Output of a DFT surrogate for materials that may not exist.

We ran ML-r²SCAN+rVV10 on Nb3B4(011) deposited on BaS3(100) (remark: this method failed a lab check) and found that its work of separation per unit area is 3.47 J m-2.